## rhombohedral Si₄Sb₂P in R3̄m, No. 166
ML-r2SCAN+rVV10 results
avg. Im ε_inter for λ from 800 to 2500 nm: 11.6

## tetragonal RuTaPtAs₂ in I4̄m2, No. 119
ML-DFT (r2SCAN) results
avg. Im ε_inter for λ from 800 to 2500 nm: 27.0

## LaMg2Pt3 in P6/mmm
ML-DFT (r2SCAN) results
avg. Im ε_inter for λ from 800 to 2500 nm: 30.9

## rhombohedral Ni₂ZnY₉C₅ in R3m, No. 160
ML-DFT (r2SCAN) results
avg. Im ε_inter for λ from 800 to 2500 nm: 18.7

## trigonal Ag₃MgY₂ in P3̄m1, No. 164
ML-DFT (r2SCAN) results
avg. Im ε_inter for λ from 800 to 2500 nm: 37.6

## Ho2RhPd3In2 in P3m1
ML-DFT (r2SCAN) results
avg. Im ε_inter for λ from 800 to 2500 nm: 37.1

## tetragonal GaNi₄Fe₃ in P4/mmm, No. 123
ML-DFT (r2SCAN) results
avg. Im ε_inter for λ from 800 to 2500 nm: 27.3

## tetragonal In₃Ag in I4/mmm, No. 139
ML-DFT (r2SCAN) results
avg. Im ε_inter for λ from 800 to 2500 nm: 56.2

## trigonal Cr₃Zn₂Sc₈N₃ in P3̄m1, No. 164
ML-DFT (r2SCAN) results
avg. Im ε_inter for λ from 800 to 2500 nm: 25.8

## orthorhombic Ni₄Al₈TiSc in Pnma, No. 62
ML-DFT (r2SCAN) results
avg. Im ε_inter for λ from 800 to 2500 nm: 38.5

## tetragonal Fe₉Mn₄Sc₃Ge₇ in P4̄, No. 81
ML-DFT (r2SCAN) results
avg. Im ε_inter for λ from 800 to 2500 nm: 35.9

## orthorhombic Ir₅Sr₆Ge in Cmmm, No. 65
ML-DFT (r2SCAN) results
avg. Im ε_inter for λ from 800 to 2500 nm: 38.2

## monoclinic Ir₂BaSi₂ in P2₁/c, No. 14
ML-DFT (r2SCAN) results
avg. Im ε_inter for λ from 800 to 2500 nm: 22.5

## orthorhombic Ir₂YLaSi₄ in Immm, No. 71
ML-DFT (r2SCAN) results
avg. Im ε_inter for λ from 800 to 2500 nm: 27.4

## tetragonal Cu₆Zn₃Al₂Sc₃Mg in P4/n, No. 85
ML-DFT (r2SCAN) results
avg. Im ε_inter for λ from 800 to 2500 nm: 43.3

## trigonal CoSi₈Ag₄Ru₃ in P3̄, No. 147
ML-DFT (r2SCAN) results
avg. Im ε_inter for λ from 800 to 2500 nm: 20.1